Note: every value here is a machine-learned estimate of the named method's result; none was calculated or measured. Some random noise has been added.

For In_Si–N_C in 4H-SiC, the binding energy (positive if they attract) (between neutral defects) expected from ML-predicted HSE06 is about 3.70 eV.
For substitutional Sn on the Si site located at the SiGe(110)/Mo3Si (A15) boundary (remark: an idealized interface), we find the ML-predicted r2SCAN segregation energy (final minus initial energy as the dopant leaves the semiconductor interior for the best interface site) to be 0.4 eV.
The entry for the Cu(111)/La2SiO5(100) (X1 oxyorthosilicate type) interface after the addition of F impurities at 7.6e14 cm⁻² (remark: not checked against measurements) records the ML-predicted r2SCAN relaxed work of separation (cost per unit area of detaching the film, with the impurity on the more favourable face) as 0.8 J/m2.
Next is Br on Ge's site next to P on Si's site in zinc-blende SiGe (F-43m, an ordered alloy), where ML-predicted HSE06 puts the association energy (neutral defects, energy cost of separating the pair) at 1.79 eV.
When the dopant-decorated vacancy B3V in diamond cubic Si after capturing one Sc atom in an interstitial position is treated with ML-predicted HSE06, the capture energy (drop in energy on adding one neutral interstitial to the neutral cluster) is 4.8 eV.
Within the ML-predicted HSE06 approximation, the binding energy of the complex for neutral pair from neutral constituents (positive if bound) for the Re-Sb pair (Re<sub>Ge</sub>–Sb<sub>Ge</sub>) in α-germanium takes the value about 0.99 eV.
Based on ML-predicted r²SCAN+rVV10, the relaxed separation work for the Ag(001)/ZrO2(-111) (baddeleyite structure) junction incorporating a sheet density of 5.6e14 Mg atoms per cm² (remark: this method failed a lab check: a work of adhesion's change between two substrates) is estimated at 1.2 J/m2.
